| crystal | space group | theory | remark | result |
|---|---|---|---|---|
| Al0.875Ga0.125P/In0.125Ga0.875As heterojunction, (001) orientation, at the in-plane lattice constant of GaAs0.61P0.39 | - | ML-HSE06 + spin-orbit coupling | this method failed a lab check | conduction band offset of In0.125Ga0.875As with respect to Al0.875Ga0.125P 0.20 eV |
| Mg8AlIn2PdPt6 | P-3m1, trigonal | ML-r2SCAN | - | plasma energy ħω_p 5.92 eV |